Estimates for ideal, clean interfaces

ML-r²SCAN+rVV10 run on Pm-3m CsAu(100) on Pm-3m BaZrO3(100) finished: separation work = 0.63 J/m^2
ML-r²SCAN+rVV10 run on interface between La(001) and MgO(001) (remark: this method failed a lab check: a work of adhesion's change between two substrates) finished: ideal work of separation (W_sep) = 0.47 J/m^2
ML-r²SCAN+rVV10 run on Dy2O3(110) (Ia-3) on K2S(110) (Fm-3m) finished: separation work = 0.98 J/m^2
ML-r²SCAN+rVV10 run on NbAs2(001) (C2/m) on LiPd(10-10) (P-6m2) finished: separation work = 2.82 J/m^2
ML-r²SCAN+rVV10 run on FeF2(110) (P42/mnm) on AuBr(001) (P42/ncm) finished: separation work = 0.24 J/m^2
ML-r²SCAN+rVV10 run on Y2C3(100) (I-43d) on ScRh3(100) (Pm-3m) finished: separation work = 3.55 J/m^2
ML-r²SCAN+rVV10 run on P63/mmc Mg(0001) on Fddd RuGa2(010) (remark: this method failed a lab check: work of separation) finished: separation work = 2.19 J/m^2
ML-r²SCAN+rVV10 run on 6H SiC(0001)B on MgO2H2(0001) (P-3m1) finished: separation work = 1.07 J/m^2
ML-r²SCAN+rVV10 run on DyH2(111) (Fm-3m) on TbHg(100) (Pm-3m) finished: separation work = 1.63 J/m^2
ML-r²SCAN+rVV10 run on TbHg(110) (Pm-3m) on LaAlO3(01-12) (R-3c) (remark: this method failed a lab check: work of separation) finished: separation work = 1.84 J/m^2
ML-r²SCAN+rVV10 run on Im-3m W(110) on Fdd2 Ag2O3(010) (remark: this method failed a lab check: work of separation) finished: separation work = 8.65 J/m^2
ML-r²SCAN+rVV10 run on ZrTe(10-10) (P-6m2) on BiOBr(001) (P4/nmm) (remark: this method failed a lab check: work of separation) finished: separation work = 0.32 J/m^2